Estimated by a model fitted to DFT

At the ML-predicted r2SCAN+rVV10 level, Pm-3n V3Ge(111) on P41212 Ti5Si4(100) shows a work of separation of 4.61 J/m².

At the ML-predicted r2SCAN+rVV10 level, Pb(111) on a BaO(001) substrate (remark: this method failed a lab check: a work of adhesion's change between two substrates) shows a work of separation of 0.55 J/m².

According to ML-predicted r2SCAN+rVV10, Cmcm V2B3(111) on P-3m1 Li2CeP2(0001) (remark: this method failed a lab check: work of separation) has a work of separation of 1.57 J/m².

According to ML-predicted r2SCAN+rVV10, cubic LaH2(110) covered by cubic HfN(100) has a work of separation of 1.21 J/m².

At the ML-predicted r2SCAN+rVV10 level, Co(0001) on a HfC(001) substrate (remark: this method has passed no lab check, and failed one on pairs that react) shows a work of separation of 3.06 J/m².

According to ML-predicted r2SCAN+rVV10, Pm-3m SrTl(110) on Pnnm CrB4(100) has a work of separation of 2.35 J/m².

According to ML-predicted r2SCAN+rVV10, monoclinic Ta6S(10-1) covered by cubic NiSi2(110) has a work of separation of 3.13 J/m².

According to ML-predicted r2SCAN+rVV10, orthorhombic Cu3AsS4(010) covered by trigonal SnS2(0001) has a work of separation of 0.35 J/m².

According to ML-predicted r2SCAN+rVV10, orthorhombic NdBO3(011) covered by rhombohedral Ba3P2O8(0001) has a work of separation of 1.18 J/m².

According to ML-predicted r2SCAN+rVV10, cubic AuZn(111) covered by cubic Nb3Sn(111) has a work of separation of 3.64 J/m².

At the ML-predicted r2SCAN+rVV10 level, cubic SrMg(111) covered by tetragonal Ta2Si(211) shows a work of separation of 2.18 J/m².

At the ML-predicted r2SCAN+rVV10 level, cubic Al(100) covered by hexagonal Ru2B3(10-11) shows a work of separation of 3.39 J/m².

At the ML-predicted r2SCAN+rVV10 level, C2/m Hf2Te(100) on Fm-3m NiSi2(111) shows a work of separation of 2.03 J/m².

According to ML-predicted r2SCAN+rVV10, cubic ZrO2(110) covered by cubic Cu3Au(110) (remark: this method failed a lab check: work of separation) has a work of separation of 1.87 J/m².

According to ML-predicted r2SCAN+rVV10, Fm-3m Au(111) on P-31m Li2ZrF6(10-11) (remark: this method failed a lab check: work of separation) has a work of separation of 0.26 J/m².

According to ML-predicted r2SCAN+rVV10, cubic Cs2PbCl6(110) covered by monoclinic TaSb2(001) (remark: this method failed a lab check: work of separation) has a work of separation of 1.9 J/m².

According to ML-predicted r2SCAN+rVV10, hexagonal LiPd(10-11) covered by monoclinic Ni3Sn4(20-1) has a work of separation of 2.23 J/m².

According to ML-predicted r2SCAN+rVV10, monoclinic Te2O5(001) covered by cubic GeTe(110) has a work of separation of 0.62 J/m².

At the ML-predicted r2SCAN+rVV10 level, trigonal Ta2C(0001) covered by hexagonal Er(0001) shows a work of separation of 3.6 J/m².

At the ML-predicted r2SCAN+rVV10 level, Cmmm BiTi8O7(010) on P63/mmc Pt2Si3(10-10) shows a work of separation of 1.71 J/m².

At the ML-predicted r2SCAN+rVV10 level, monoclinic NbAs2(10-1) covered by cubic NbC(100) shows a work of separation of 1.1 J/m².

According to ML-predicted r2SCAN+rVV10, cubic InSb(111)A covered by cubic Rb2O(111) has a work of separation of 0.87 J/m².

At the ML-predicted r2SCAN+rVV10 level, orthorhombic Ag2BaSnS4(001) covered by rhombohedral Al2O3(01-12) shows a work of separation of 0.71 J/m².

According to ML-predicted r2SCAN+rVV10, I4/mmm Mn2Au(103) on I-43d Cu15Si4(110) has a work of separation of 2.72 J/m².

According to ML-predicted r2SCAN+rVV10, tetragonal CuBS2(101) covered by cubic LiCl(100) has a work of separation of 0.39 J/m².

At the ML-predicted r2SCAN+rVV10 level, Im-3m W(110) on Fdd2 Ag2O3(010) (remark: this method failed a lab check: work of separation) shows a work of separation of 8.65 J/m².

According to ML-predicted r2SCAN+rVV10, tetragonal CaHCl(001) covered by cubic GaSb(100) has a work of separation of 0.18 J/m².

According to ML-predicted r2SCAN+rVV10, hexagonal Co(0001) covered by cubic CoSi(110) has a work of separation of 3.67 J/m².

According to ML-predicted r2SCAN+rVV10, cubic KMgF3(100) covered by rhombohedral AgScO2(01-12) has a work of separation of 0.72 J/m².

According to ML-predicted r2SCAN+rVV10, Im-3m Mo(100) on I4/mmm Gd2BiO2(001) has a work of separation of 2.88 J/m².

According to ML-predicted r2SCAN+rVV10, P4132 Mo3Al2C(110) on Fm-3m Ni(110) has a work of separation of 4.53 J/m².

At the ML-predicted r2SCAN+rVV10 level, tetragonal SnO2(101) covered by tetragonal InGaP2(100) [zincblende (110)] shows a work of separation of 1.21 J/m².